Surrogate-model predictions

estimated r2SCAN+rVV10 gives Im-3m Mo(111) on top of Fm-3m Cu(110) a work of separation of 3.83 J/m².
estimated r2SCAN+rVV10 predicts that Pm-3m YAg(111) on top of P6<sub>3</sub>/mmc Tc(0001) has a work of separation of 3.14 J/m².